Q: What does ML-r²SCAN give for Ba1 In1 O4 Sc1 [C2, no. 5]?
A: The estimated direct band gap is 3.31 eV.

Task: estimate the ML-HSE result for Ag5 Bi5 F5 Fe1 O16 Si4 [I-4, no. 82].
Answer: estimated direct band gap 2.38 eV

Q: What does ML-HSE give for CoFeTeO6 [P42nm]?
A: The estimated direct band gap is 2.99 eV.

Q: What does ML-r2SCAN+U give for Ag1 Au2 O12 V3 [C2/c, no. 15]?
A: The estimated direct band gap is 0.73 eV.

Q: What does ML-HSEsol give for K2SnP2 [Ibam]?
A: The estimated direct band gap is 2.30 eV.

Task: estimate the ML-r²SCAN result for ordered Mg1.5Zn0.5V2PdO8 [P2_1, no. 4].
Answer: estimated direct band gap 1.31 eV

Q: What does ML-HSE give for F7 Gd1 Na2 Zn1 [Imma, no. 74]?
A: The estimated direct band gap is 7.30 eV.

Q: What does ML-GW (G0W0 from r2SCAN) give for magnesium tungstate (MgWO4) [I4_1/a, no. 88]?
A: The estimated direct band gap is 6.15 eV.

Task: estimate the ML-HSE result for Sr2Li5Ir3Cl30 [C2/m].
Answer: estimated direct band gap 0.92 eV

Task: estimate the ML-HSE result for C2 F3 Gd1 O6 Sr2 [Pbcn, no. 60].
Answer: estimated direct band gap 7.29 eV

Q: What does ML-HSE give for barium tetrafluoroborate (Ba(BF4)2) [Fddd, no. 70]?
A: The estimated direct band gap is 9.52 eV.

Q: What does ML-r2SCAN+U+rVV10 give for MgCrOs(PO4)3 [R3c]?
A: The estimated direct band gap is 0.98 eV.

Task: estimate the ML-HSE result for F3 Sr1 W1 [Cm, no. 8].
Answer: estimated direct band gap 1.86 eV

Q: What does ML-r²SCAN give for As1 La1 Mg1 O6 Sr1 [P4_2/mmc, no. 131]?
A: The estimated direct band gap is 3.78 eV.

Q: What does ML-HSE give for Mg1 O6 Ru1 Sr1 Tb1 [Pc, no. 7] (remark: 4f levels left out)?
A: The estimated direct band gap is 2.77 eV.

Task: estimate the ML-r2SCAN+rVV10 result for O20 Sb1 Ta3 V4 [Pm, no. 6].
Answer: estimated direct band gap 2.67 eV